Surrogate-model predictions

* body-centered tetragonal In(001) with a TaN(10$\bar{1}$0) [P$\bar{6}$m2] overlayer: estimated r2SCAN+rVV10 separation work 1.15 J/m^2
* zircon-type YVO$_{4}$(100) with a trigonal La$_{2}$O$_{2}$Se(0001) overlayer: estimated r2SCAN+rVV10 separation work 1.23 J/m^2
* trigonal CaO$_{2}$H$_{2}$(0001) with a bcc Cr(110) overlayer: estimated r2SCAN+rVV10 (remark: this method failed a lab check: work of separation) separation work 0.47 J/m^2
* Pnma Ir2Si(010) on I41md TaAs(103): estimated r2SCAN+rVV10 separation work 2.73 J/m^2
* orthorhombic GeSe(100) with a rhombohedral Y$_{2}$C(0001) overlayer: estimated r2SCAN+rVV10 (remark: this method failed a lab check: work of separation) separation work 2.12 J/m^2
* Pnma Co2Si(100) on R3m Sb2TeSe2(0001): estimated r2SCAN+rVV10 (remark: this method failed a lab check: work of separation) separation work 1.88 J/m^2
* Pm-3m LaSn3(110) on Fd-3m ZnGa2O4(110): estimated r2SCAN+rVV10 (remark: this method failed a lab check: work of separation) separation work 1.5 J/m^2
* tetragonal TaO$_{2}$(110) with a cubic YSe(100) overlayer: estimated r2SCAN+rVV10 separation work 1.52 J/m^2